ML-r2SCAN gives Zr₂CS₂ (P-3m1) an estimated band gap of 0.0 eV.